# Machine-learning estimates for real and hypothetical materials (not calculations)

Calculations on In0.3125Ga0.6875P/AlAs0.75P0.25 on GaAs(001) with ML-HSE06 with spin–orbit coupling (remark: this method failed a lab check) yield a hole barrier from the first layer into the second of 0.24 eV.
With ML-HSE06 with spin–orbit coupling, we obtain for the In$_{0.5625}$Al$_{0.4375}$As$_{0.9375}$P$_{0.0625}$–In$_x$Al$_{1-x}$As (x = 0.4375) heterointerface, coherently strained to (001)-oriented InP (remark: this method failed a lab check) a hole barrier from the first layer into the second of 0.04 eV.
Calculations on Ge/Si0.96875Sn0.03125 on Si0.25Ge0.75(001) with ML-HSE06 with spin–orbit coupling (remark: this method failed a lab check) yield a hole barrier from the first layer into the second of 0.62 eV.
With ML-HSE06 with spin–orbit coupling, we obtain for the Ge$_{1-x}$Sn$_x$ (x = 0.0625)–Si$_{1-x}$Ge$_x$ (x = 0.5) heterointerface, coherently strained to (110)-oriented Si (remark: this method failed a lab check) a hole barrier from the first layer into the second of 0.71 eV.
With ML-HSE06 with spin–orbit coupling, we obtain for In0.3125Ga0.6875Sb/In0.75Ga0.25Sb on In0.9375Ga0.0625Sb(001) (remark: this method failed a lab check) a hole barrier from the first layer into the second of 0.13 eV.
With ML-HSE06 with spin–orbit coupling, we obtain for the Si$_{0.375}$Ge$_{0.5}$Sn$_{0.125}$–Si$_{1-x}$Ge$_x$ (x = 0.21875) heterointerface, coherently strained to (110)-oriented Ge (remark: this method failed a lab check) a hole barrier from the first layer into the second of 0.37 eV.
Calculations on the AlAs$_{1-x}$Sb$_x$ (x = 0.125)–Al$_{0.625}$Ga$_{0.375}$As$_{0.25}$P$_{0.75}$ heterointerface, coherently strained to (001)-oriented InP with ML-HSE06 with spin–orbit coupling (remark: this method failed a lab check) yield a hole barrier from the first layer into the second of 0.07 eV.
Calculations on Al0.8125Ga0.1875As0.75P0.25/Si0.375Ge0.625 on Ge(110) with ML-HSE06 with spin–orbit coupling (remark: this method failed a lab check) yield a hole barrier from the first layer into the second of -0.93 eV.
With ML-HSE06 with spin–orbit coupling, we obtain for the ZnS$_{1-x}$Te$_x$ (x = 0.4375)–In$_x$Ga$_{1-x}$P (x = 0.1875) heterointerface, coherently strained to (001)-oriented GaAs (remark: this method failed a lab check) a hole barrier from the first layer into the second of -0.06 eV.
With ML-HSE06 with spin–orbit coupling, we obtain for the In$_x$Ga$_{1-x}$As (x = 0.75)–In$_{0.8125}$Al$_{0.1875}$As$_{0.5}$P$_{0.5}$ heterointerface, coherently strained to (001)-oriented InP (remark: this method failed a lab check) a hole barrier from the first layer into the second of 0.35 eV.
With ML-HSE06 with spin–orbit coupling, we obtain for the In$_x$Ga$_{1-x}$As (x = 0.375)–Si heterointerface, coherently strained to (110)-oriented GaAs (remark: this method failed a lab check) a hole barrier from the first layer into the second of 0.29 eV.
With ML-HSE06 with spin–orbit coupling, we obtain for GaAs0.0625Sb0.9375/In0.25Al0.75As0.25P0.75 on InP(001) (remark: this method failed a lab check) a hole barrier from the first layer into the second of 1.30 eV.
Calculations on Si0.28125Ge0.71875/Si0.6875Ge0.3125 on Ge(001) with ML-HSE06 with spin–orbit coupling (remark: this method failed a lab check) yield a hole barrier from the first layer into the second of 0.20 eV.
With ML-HSE06 with spin–orbit coupling, we obtain for the ZnSe–Si$_{1-x}$Ge$_x$ (x = 0.78125) heterointerface, coherently strained to (001)-oriented Si (remark: this method failed a lab check) a hole barrier from the first layer into the second of -1.31 eV.
Calculations on the In$_{0.125}$Al$_{0.8125}$Ga$_{0.0625}$As$_{0.6875}$P$_{0.3125}$–AlAs heterointerface, coherently strained to (001)-oriented InP with ML-HSE06 with spin–orbit coupling (remark: this method failed a lab check) yield a hole barrier from the first layer into the second of 0.02 eV.
Calculations on In0.5625Ga0.4375As0.3125P0.6875/In0.1875Ga0.8125As0.3125P0.6875 on GaAs(001) with ML-HSE06 with spin–orbit coupling (remark: this method failed a lab check) yield a hole barrier from the first layer into the second of 0.05 eV.
Calculations on the Si$_{0.875}$Ge$_{0.03125}$Sn$_{0.09375}$–Si heterointerface, coherently strained to (001)-oriented Ge with ML-HSE06 with spin–orbit coupling (remark: this method failed a lab check) yield a hole barrier from the first layer into the second of 0.10 eV.
Calculations on the GaAs$_{1-x}$P$_x$ (x = 0.375)–In$_{0.375}$Al$_{0.625}$As$_{0.875}$P$_{0.125}$ heterointerface, coherently strained to (001)-oriented GaAs with ML-HSE06 with spin–orbit coupling (remark: this method failed a lab check) yield a hole barrier from the first layer into the second of 0.15 eV.
Calculations on the Si$_{1-x}$Ge$_x$ (x = 0.1875)–Si heterointerface, coherently strained to (110)-oriented Si$_{0.9375}$Ge$_{0.0625}$ with ML-HSE06 with spin–orbit coupling (remark: this method failed a lab check) yield a hole barrier from the first layer into the second of 0.18 eV.
Calculations on the In$_x$Ga$_{1-x}$As (x = 0.4375)–AlAs$_{1-x}$Sb$_x$ (x = 0.125) heterointerface, coherently strained to (001)-oriented GaSb with ML-HSE06 with spin–orbit coupling (remark: this method failed a lab check) yield a hole barrier from the first layer into the second of 0.26 eV.
Calculations on the In$_x$Ga$_{1-x}$As (x = 0.6875)–In$_{0.9375}$Ga$_{0.0625}$As$_{0.3125}$P$_{0.6875}$ heterointerface, coherently strained to (110)-oriented InP with ML-HSE06 with spin–orbit coupling (remark: this method failed a lab check) yield a hole barrier from the first layer into the second of 0.32 eV.
Calculations on Ge/InAs0.1875P0.8125 on Si0.5Ge0.5(001) with ML-HSE06 with spin–orbit coupling (remark: this method failed a lab check) yield a hole barrier from the first layer into the second of 0.68 eV.
With ML-HSE06 with spin–orbit coupling, we obtain for CdS0.5625Te0.4375/InAs0.75P0.25 on In0.3125Ga0.6875Sb(001) (remark: this method failed a lab check) a hole barrier from the first layer into the second of -0.47 eV.
With ML-HSE06 with spin–orbit coupling, we obtain for the InAs$_{1-x}$P$_x$ (x = 0.5625)–AlAs$_{1-x}$P$_x$ (x = 0.3125) heterointerface, coherently strained to (001)-oriented InP (remark: this method failed a lab check) a hole barrier from the first layer into the second of 0.27 eV.